Machine-learning estimates, not calculations

When α-Al (110) on hexagonal HfB₂ (0001) is calculated with ML-estimated r2SCAN+rVV10, the ideal work of separation is 3.8 J m⁻².

We ran ML-estimated r2SCAN+rVV10 on R-3m NaN3(01-12) on P4/nmm LiOH(001) and found that its ideal work of separation is 0.2 J m⁻².